Formula & Symmetry & Theory & Remark & Maximum zone-center phonon frequency (no LO-TO splitting) [cm^-1] \\
\hline
CrVMgSm$_2$O$_8$ & P4/mmm & ML-r2SCANh & without LO-TO splitting & 807 \\
HgMoS$_2$O$_8$ & R-3 & ML-r2SCAN+U & without LO-TO splitting & 1219 \\
Tm3PrS6 & P21/m, #11 & ML-DFT-r2SCAN & without LO-TO splitting & 345 \\
Mg2TaVO6 & R3 & ML-r2SCAN+U & without LO-TO splitting & 787 \\
Cu6Hg3WS9O15 & R-3c & ML-r2SCAN+U & without LO-TO splitting & 971 \\
AcNaS$_2$ & R-3m & ML-r2SCAN+rVV10 & without LO-TO splitting & 250 \\
AuRbCsBr & R3m & ML-r2SCAN+rVV10 & without LO-TO splitting & 128 \\
Al$_3$O$_3$N & P-1 & ML-DFT-r2SCAN & without LO-TO splitting & 881 \\
Pt$_3$Ca$_2$SrF$_{18}$ & P-1 & ML-DFT-r2SCAN & without LO-TO splitting & 642 \\
Ac2HfO5 & I4/mcm & ML-DFT-r2SCAN & without LO-TO splitting & 725 \\
InAu$_2$Te$_3$ & Cc & ML-DFT-r2SCAN & without LO-TO splitting & 165 \\
CaTeSe$_3$ & Pnma & ML-r2SCAN+rVV10 & without LO-TO splitting & 239 \\
Lu$_2$CsSiTe$_2$S$_3$ & Fd-3 & ML-DFT-r2SCAN & without LO-TO splitting & 490 \\
Zr$_3$NiGeIrO$_5$ & P2$_1$/c & ML-DFT-r2SCAN & without LO-TO splitting & 631 \\
LaY3CuAg3Te8 & C2/m & ML-DFT-r2SCAN & without LO-TO splitting & 173 \\
V$_6$NbBiSr$_4$O$_{22}$ & Pnma & ML-PBEsol+U & without LO-TO splitting & 964 \\